Surrogate-model predictions

Diffusion of Si-site Cl via Si vacancies in 4H-carborundum [P6$_{3}$mc] (-1 charge state) was studied in surrogate r2SCAN meta-GGA, where its migration barrier equals 4.78 eV.
Within surrogate r2SCAN meta-GGA, interstitial Cr diffusion in fluorite-type calcium difluoride [Fm-3m] (+3 charge state) is found to have a migration barrier of 2.4 eV.
Within surrogate r2SCAN meta-GGA, interstitial N diffusion in β-gallium sesquioxide [C2/m] (neutral) is found to have a migration barrier of 1.2 eV.
Interstitial vanadium diffusion in elemental silicon (-1 charge state) was studied in ML-predicted HSE06 hybrid DFT, where its migration barrier equals 1.41 eV.
Within ML-predicted HSE06 hybrid DFT, interstitial Ta diffusion in bulk 2H-tungsten(IV) sulfide [P6$_{3}$/mmc] (neutral) is found to have a migration barrier of 1.62 eV.
Diffusion of C-site Zn via C vacancies in diamond-cubic carbon [Fd-3m] (neutral) was studied in ML-estimated r2SCAN meta-GGA, where its migration barrier equals 8.59 eV.
Within ML-predicted r2SCAN meta-GGA, interstitial Co diffusion in monoclinic zirconium(IV) oxide [P2$_{1}$/c] (+1 charge state) is found to have a migration barrier of 2.8 eV.
Within estimated r2SCAN meta-GGA, interstitial Ge diffusion in zincblende zinc monosulfide [F-43m] (+2 charge state) is found to have a migration barrier of 0.89 eV.